Estimates for ideal, clean interfaces

According to ML-estimated r2SCAN+rVV10, cubic SrTiO3(110) covered by cubic Pd3Sn(111) (remark: this method failed a lab check: work of separation) has a separation work of 0.88 J/m^2.
According to ML-estimated r2SCAN+rVV10, hexagonal WB2(0001) covered by face-centered cubic Pt(111) has a separation work of 5.47 J/m^2.
At the ML-estimated r2SCAN+rVV10 level, Pm-3m ErMg(110) on P-4m2 Si3Ge(112) [diamond structure (110)] (remark: this method failed a lab check: work of separation) shows a separation work of 3.03 J/m^2.
At the ML-estimated r2SCAN+rVV10 level, rhombohedral KErTe2(10-11) covered by H-phase Ti2AlN(0001) (remark: this method failed a lab check: work of separation) shows a separation work of 1.43 J/m^2.
According to ML-estimated r2SCAN+rVV10, B2 HoHg(111) covered by rhombohedral Pt3Te4(0001) has a separation work of 2.04 J/m^2.
According to ML-estimated r2SCAN+rVV10, β-ThCl4(100) covered by body-centered cubic Li(111) (remark: this method failed a lab check: work of separation) has a separation work of 0.64 J/m^2.
According to ML-estimated r2SCAN+rVV10, trigonal Ta2C(01-11) covered by hexagonal NbAu2(11-20) has a separation work of 3.66 J/m^2.
At the ML-estimated r2SCAN+rVV10 level, Sb(0001) on O-ended PdCoO2(0001) (delafossite structure) (remark: this method has passed no lab check, and failed one on pairs that react) shows an ideal work of separation (W_sep) of 1.47 J/m^2.
According to ML-estimated r2SCAN+rVV10, orthorhombic Ni2Si(100) covered by monoclinic Nb2Se3(10-1) has a separation work of 1.6 J/m^2.
At the ML-estimated r2SCAN+rVV10 level, P6422 TaSi2(10-11) on Im-3m Li(100) shows a separation work of 2.1 J/m^2.
According to ML-estimated r2SCAN+rVV10, P63/mmc NbSe2(0001) on R-3m Bi(01-15) has a separation work of 0.47 J/m^2.
At the ML-estimated r2SCAN+rVV10 level, the NiSi(111)–Pt(001) interface (remark: this method has passed no lab check, and failed one on pairs that react) shows an ideal work of separation (W_sep) of 4.38 J/m^2.
According to ML-estimated r2SCAN+rVV10, cubic VFeSb(110) covered by NaCl-type ThP(100) (remark: this method failed a lab check: work of separation) has a separation work of 2.11 J/m^2.
At the ML-estimated r2SCAN+rVV10 level, Pnma IrSi(101) on R-3m RbNdSe2(10-14) (remark: this method failed a lab check: work of separation) shows a separation work of 0.97 J/m^2.
According to ML-estimated r2SCAN+rVV10, orthorhombic SrCO3(001) covered by tetragonal CuAl2(101) (remark: this method failed a lab check: work of separation) has a separation work of 0.42 J/m^2.
According to ML-estimated r2SCAN+rVV10, the ZnAl2O4(001)–Al(111) interface (remark: this method failed a lab check: a work of adhesion's change between two substrates) has an ideal work of separation (W_sep) of 0.96 J/m^2.
According to ML-estimated r2SCAN+rVV10, rhombohedral LiPb(11-20) covered by pyrochlore Bi2Ru2O7(100) has a separation work of 2.13 J/m^2.
At the ML-estimated r2SCAN+rVV10 level, antifluorite K2S(110) covered by eulytine-type Bi4Ge3O12(110) shows a separation work of 1.22 J/m^2.
According to ML-estimated r2SCAN+rVV10, cubic NiMnSb(110) covered by tetragonal Sn(100) has a separation work of 1.51 J/m^2.
According to ML-estimated r2SCAN+rVV10, Pm-3m HoHg(111) on R-3m Al4C3(0001) (remark: this method failed a lab check: work of separation) has a separation work of 1.61 J/m^2.
At the ML-estimated r2SCAN+rVV10 level, the Sr-ended SrHfO3(010)–Ta(110) interface (remark: this method failed a lab check: a work of adhesion's change between two substrates) shows an ideal work of separation (W_sep) of 1.48 J/m^2.
At the ML-estimated r2SCAN+rVV10 level, hexagonal CdS(11-20) covered by tetragonal Nb5Se4(110) (remark: this method failed a lab check: work of separation) shows a separation work of 0.66 J/m^2.
At the ML-estimated r2SCAN+rVV10 level, Cmce Ga(111) on I41/amd ZrSiO4(100) (remark: this method failed a lab check: work of separation) shows a separation work of 0.79 J/m^2.
At the ML-estimated r2SCAN+rVV10 level, rhombohedral Bi2GeTe4(0001) covered by scheelite-type CaZnF4(112) shows a separation work of 0.26 J/m^2.